Output of a DFT surrogate for known or invented materials (not calculations)

At the ML-r2SCAN and HSE06 level, TlScC2O6 (C2/c) shows a static dielectric constant of 13.
According to ML-HSE06 + spin-orbit coupling, the In0.75Ga0.25As0.4375P0.5625/InxGa1−xP (x = 0.9375) interface, (001) orientation, at the in-plane lattice constant of InP (remark: this method failed a lab check) has a hole barrier from the first layer into the second of 0.2 eV.
At the ML-DFT (r2SCAN) level, Mg19C3N7Te2I (P63/mmc) shows an estimated band gap of 1.6 eV.
At the ML-DFT (r2SCAN) level, PbSb2O6 (R3m) shows a static dielectric constant of 19.
At the ML-DFT (r2SCAN) level, a crystalline Ag3Ta/HfO2 gate stack (remark: a learned potential made the glass) shows a unrelaxed work of separation of 1.8 J/m².
According to ML-DFT (r2SCAN), the Zn–Y antisite pair in YZn3 (I4/mcm) (charge: 0) has an energy to exchange two nearby atoms of 2.5 eV.
At the ML-DFT (r2SCAN) level, Sc10Co4Ni4RuRh (P4/nmm) shows a shear modulus of 64 GPa.
According to ML-DFT (r2SCAN), Pt2Al8Ca7O20 (Pc) has a bulk modulus of 132 GPa.